Within ML-r2SCAN+rVV10, Ba2OBrF (P3m1, No. 156) is found to have a heat of formation of -3.21 eV/atom.
YScAu2Ge2 (P3m1, No. 156) was studied in ML-r²SCAN, where its K0 equals 104 GPa.
Within ML-r2SCAN+rVV10, CsSiTaS5(011) (P-1, No. 2) is found to have an ionization potential of 5.53 eV.
Within ML-r²SCAN, non-crystalline Ge0.12As0.24P0.08Se0.56 (remark: a learned potential made the glass) is found to have a static dielectric constant ε0 of 10.2.
Within ML-r²SCAN, MgZr2Co2 (Immm, No. 71) is found to have a K0 of 110 GPa.
Within ML-r²SCAN, Ga14Ir3Rh3 (Imm2, No. 44) is found to have a heat of formation of -0.46 eV/atom.
Within ML-r²SCAN, La3Y9Si4Ge2Se6 (R-3m) is found to have a heat of formation of -1.63 eV/atom.
A Li substitutional on Mg in alpha-Mg3N2 (growth conditions giving the lowest defect formation energy) was studied in ML-r2SCAN with HSE06 band edges (remark: further charges may be stable), where its E_form (EF at midgap) equals 1.48 eV.
BaZn2N2 (P-3m1, No. 164) was studied in ML-r²SCAN, where its effective mass of holes equals 0.74 m₀.
Mg6Sc6Ni2Ag5Pd (P-1, No. 2) was studied in ML-r²SCAN, where its plasma frequency equals 3.29 eV.
Within ML-r2SCAN+rVV10, non-crystalline Al0.72Hf0.15Lu0.13O1.575 (remark: a learned potential made the glass) is found to have a modulus of elasticity of 147 GPa.
non-crystalline Si0.62Sr0.32Al0.06O1.65 was studied in ML-r²SCAN (remark: a learned potential made the glass), where its estimated energy gap including band tails equals 4.33 eV.
CaAg2Pt6HgSi8 (P1) was studied in ML-r²SCAN, where its shear modulus equals 50 GPa.
A Mn substitutional on Ga in GaVO4 (Cmcm, No. 63) was studied in ML-DD-RSH-CAM (remark: further charges may be stable), where its (0/-) thermodynamic transition level above the valence band edge equals 3.32 eV.
Within ML-r²SCAN, CsTlZrTe3 (P21/c) is found to have an effective mass of holes of 0.61 m₀.
The (001) surface of C4H4ClCsN2O3 (P21/c) (from the bulk band edges) was studied in ML-r2SCAN+rVV10, where its ionization potential equals 6.07 eV.
ThGa2 (Fd-3m) was studied in ML-r²SCAN, where its K0 equals 96 GPa.
Hg0.3125Zn0.6875S0.1875Se0.8125/Al0.9375Ga0.0625As on GaAs(001) was studied in ML-HSE06 + spin-orbit coupling (remark: this method failed a lab check), where its conduction band offset of Al0.9375Ga0.0625As with respect to Hg0.3125Zn0.6875S0.1875Se0.8125 equals 0.81 eV.
Ti18H6Zn3O12 (R-3, No. 148) was studied in ML-HSE, where its estimated energy gap equals 0.00 eV.
GaS monolayer supported on ZrSiS was studied in ML-r2SCAN+rVV10 with HSE06 band edges (remark: this method failed a lab check), where its Schottky barrier height for electrons equals 1.28 eV.
non-crystalline Si-H-N-C (30 at.% H, 25 at.% N and 5 at.% C, balance Si, 2.038 g/cc) was studied in ML-r²SCAN (remark: a learned potential made the glass), where its static dielectric constant ε0 equals 7.01.
Within ML-r²SCAN, the (010) surface of La7Ta8CdO8N16 (P1) is found to have a specific surface energy of 1.47 J m-2.
Ca6Bi3P (P21/c, No. 14) was studied in ML-r2SCAN+rVV10, where its estimated energy gap equals 0.98 eV.
BaNaSb (Pnma, No. 62) was studied in ML-r²SCAN, where its effective mass of holes equals 0.50 m₀.